According to ML-r2SCAN, amorphous In0.65Al0.27Si0.08O1.54 (remark: a learned potential made the glass) has a total dielectric constant (electronic + ionic) of 13.
According to ML-r2SCAN+rVV10, K2 N2 O5 (space group Cm, no. 8) has a hole eff. mass of 9 m_e.
According to ML-RPBE, Si1 Tc2 W7(105) (space group P4/mmm, no. 123) has an adsorption energy of atomic hydrogen at the GGA-RPBE level of -0.7 eV.
At the ML model of a dielectric-dependent hybrid+SOC level, the β-AlGaO3/β-Ga2O3 heterojunction (substrate: β-Al0.75Ga1.25O3(010)) (remark: this method failed a lab check) shows a valence band offset (β-AlGaO3 relative to β-Ga2O3) of 0.0 eV.
At the ML-r2SCAN level, the neutral Ge vacancy (VGe) in Ga1 Ge1 Zr1 (space group P-62c, no. 190) (Ge-rich) shows a ΔE_f of 1.4 eV.
At the ML-r2SCAN+rVV10 with HSE06 band edges level, P42/mnm MgF2(100) on Pm-3m BaSnO3(100) shows a valence band offset (MgF2 relative to BaSnO3) of -3.1 eV.
At the ML model of a dielectric-dependent hybrid+SOC level, the CaSnO3/Ba0.5Sr0.5TiO3 heterojunction (substrate: PbZr0.5Ti0.5O3(001)) (remark: this method failed a lab check) shows a conduction band offset (Ba0.5Sr0.5TiO3 relative to CaSnO3) of -0.4 eV.
According to ML-HSE06, a Be interstitial (Be_{i}) in Be1 S2 Zn1 (space group Pmc21, no. 26) (remark: further charges may be stable) has an E(+/0) - E_VBM of 3.0 eV.
According to ML-HSE06, Cr1 N4 Sc3 (space group Cmmm, no. 65) has a predicted VBM–CBM gap of 1.5 eV.
At the ML-HSE06 level, Bi1 O2 Se1 Y1 (space group C2/c, no. 15) shows a predicted VBM–CBM gap of 2.4 eV.
At the ML-r2SCAN+rVV10 with HSE06 band edges level, CoAl(110)/Ca-terminated orthorhombic perovskite-type CaSnO3(010) shows an electron barrier height of 0.3 eV.
According to ML-r2SCAN, Bi2 Ga2 La3 Ni3 Pt1 (space group C2/m, no. 12) has a shear modulus of 33 GPa.
According to ML-r2SCAN, the amorphous ZrO2/Pb3Ta interface (remark: a learned potential made the glass) has an unrelaxed work of separation of 0.4 J/m2.
According to ML-r2SCAN, Ge7 Sc2 (space group Cmmm, no. 65) has a compression modulus of 83 GPa.
According to ML-r2SCAN, Ba1 I5 K1 Li2 (space group R3, no. 146) has a compression modulus of 14 GPa.
At the ML-r2SCAN level, Ca2 F8 Pb1 (space group C2/m, no. 12) shows a ΔE_f of -3.3 eV per atom.
According to ML-r2SCAN+rVV10, Cs and Te on each other's sites in CsAg2Te2 (space group P-1) (charge: 0) has a swap energy ΔE_swap for two nearby atoms of 2.2 eV.
According to ML-r2SCAN, AcBiCd2O6 (space group R3) has a hole eff. mass of 4 m_e.
According to ML-r2SCAN+rVV10 with HSE06 band edges, an orthorhombic Ba2ZnBi2(010)/tetragonal Ba3SiO5(001) junction, coincidence cell 3 has a valence band offset (Ba2ZnBi2 relative to Ba3SiO5) of 2.5 eV.
According to ML-HSE06, an As substitutional on Te (AsTe) in Ba3 O9 Te2 (space group P63/mmc, no. 194) (remark: further charges may be stable) has an E(0/−) - E_VBM of 1.2 eV.
At the ML-r2SCAN level, amorphous indium lutetium yttrium aluminum oxynitride (In0.57Lu0.24Y0.14Al0.05O0.879N0.414) (remark: a learned potential made the glass) shows a total dielectric constant (electronic + ionic) of 18.
At the ML-r2SCAN level, the (011) surface of CO2 (space group Cc) shows a surface energy γ of 0.1 J/m2.
According to ML-HSE06+SOC, the In0.125Al0.875As0.0625P0.125Sb0.8125/InAlAs (31.25% In) heterojunction (substrate: AlAs0.375Sb0.625(001)) (remark: this method failed a lab check) has a conduction band offset (In0.3125Al0.6875As relative to In0.125Al0.875As0.0625P0.125Sb0.8125) of -0.3 eV.
According to ML-r2SCAN+rVV10, Os(0001)/wurtzite-type BeO(10−10) (remark: this method failed a lab check) has a work of separation W_sep of 0.9 J/m2.